Estimated by a model fitted to DFT

Formula & Symmetry & System & Theory & Remark & (+4/+2) thermodynamic transition level above the valence band edge [eV] \\
\hline
monoclinic O$_2$Zr & #14 & chlorine on the oxygen site adjacent to phosphorus on the oxygen site & estimated HSE06 & shallow levels aren't counted & 2.35 \\